As2 C2 F17 La1 O2 in P-1; ML-r2SCAN shifted to the HSE06 gap; ideal solar conversion efficiency of a 0.5 micron thick PV cell without phonon-assisted absorption 0.0 %
Cr2 In2 Li4 O14 Sc1 Ta1 in P312; ML-r2SCAN shifted to the HSE06 gap; energy at which direct absorption first reaches 10 per micrometre 2.38 eV
Al1 Fe8 Ru2 in I-43m; ML-r2SCAN meta-GGA; absolute value of the spin polarization at E_F 34.2 %
Br2 Co1 Cu3 F6 in C2/m; ML-r2SCAN meta-GGA; ħω_p,min 0.18 eV
Cu1 Nd2 P3 in P6/mmm; ML-r2SCAN meta-GGA; phonon free energy F_ph(200 K) 14.1 meV atom⁻¹
Ra3CaO4 in R-3c; ML-r2SCAN+rVV10; E_coh per atom 5.04 eV/atom
KAcTeSe in R3m; ML-r2SCAN+rVV10; valence band DOS mass 2.17 m0
Al1 In1 Ru2 in R3m; ML-r2SCAN meta-GGA; density of states at the Fermi level 0.66 per eV per atom
Cu1 Pd3 in Pmmn; ML-r2SCAN meta-GGA; imaginary permittivity ε″ at 633 nm 19.5
Sr2HfSe4 in P21/m; ML-HSEsol; cell volume per atom 30.7 Å3/atom
SrCaGeO4 in Pnma; ML-HSE06 hybrid DFT; estimated band gap including spin-orbit coupling 5.40 eV
Al1 Bi7 Ge6 O24 in R3; ML-r2SCAN shifted to the HSE06 gap; refractive index extrapolated to infinite wavelength 2.02